Rough figures, taken from calculations and perturbed at random.

Here the (0/-1) defect level above the top of the valence band for Ag on Cd's site next to As on Te's site in zinc-blende CdTe (F-43m) (remark: the host may rearrange around Ag_Cd–As_Te(0)) is given by approximate HSE06 as -0.2 eV.
Here the (-1/-2) defect level above the top of the valence band for Sc on Hf's site next to Ti on Hf's site in HfZrO4 (Pc, an ordered alloy) is given by approximate r2SCAN as about 3.0 eV.
If you need the (+2/+1) defect level above the top of the valence band for Al on Zr's site next to Ta on Hf's site in HfZrO4 (Pc, an ordered alloy) (remark: the host may rearrange around Al_Zr–Ta_Hf(+2)), approximate PBE0 gives 0.64 eV.
Within approximate PBE0, the (+1/0) defect level above the top of the valence band for a defect pair of a Ti-on-Hf substitution and a Si-on-Hf substitution (Ti_Hf–Si_Hf) in monoclinic HfO2 (P21/c, #14) comes to about 1.59 eV.
Applied to a defect pair of a W-on-Hf substitution and a Si-on-Hf substitution (W_Hf–Si_Hf) in monoclinic HfO2 (P21/c, #14), approximate r2SCAN gives the (0/-1) defect level above the top of the valence band as 4.03 eV.
For a system consisting of a defect pair of a S-on-N substitution and a Ca-on-Ga substitution (S_N–Ca_Ga) in wurtzite GaN (P63mc, #186), the approximate r2SCAN (+1/0) defect level above the top of the valence band is 0.0 eV.
As for C on N's site next to N on O's site in Si2N2O (Cmc21), the (0/-1) defect level above the top of the valence band with approximate r2SCAN comes out at about 1.09 eV.
We consider a defect pair of a Zn-on-Al substitution and a Hf-on-Al substitution (Zn_Al–Hf_Al) in wurtzite AlN, for which the approximate PBE0 (+1/0) defect level above the top of the valence band is about 0.7 eV.
If approximate r2SCAN is used for a defect pair of a W-on-In substitution and a Sn-on-In substitution (W_In–Sn_In) in indium gallium zinc oxide (InGaZnO4) (P2/m, #10, ordered alloy phase), the resulting (+3/+2) defect level above the top of the valence band is about 1.28 eV.
With the approximate HSE06 functional, the (+2/0) defect level above the top of the valence band for a defect pair of a Zr-on-Y substitution and a Zr-on-Y substitution (Zr_Y–Zr_Y) in cubic O3Y2 (Ia-3, #206) works out to 5.1 eV.
Within approximate r2SCAN, the (+1/0) defect level above the top of the valence band for Al on Si's site next to interstitial Li in alpha-quartz SiO2 (P3221) comes to 0.0 eV.
